Estimates, from a fitted model

Each compound, then its ML-estimated highest zone-centre phonon frequency [cm-1]
S(TaO4)2 (P213): 1300
MoNa2O9P2: 1200
CsAgN2: 1500
Sr3CuTa2O9 (P-3m1): 850
Ag2GePdS4: 420
C2CsTi: 1300
MnSi2: 480
As2BaNa4: 200